GaTiBrNO5 (P4/mmm) by ML-r2SCAN and HSE06 → total (electronic + ionic) dielectric constant 16.4
Al2GaCu3Se6 (P21) by ML-r2SCAN and r2SCAN+rVV10 → total (electronic + ionic) dielectric constant 9.6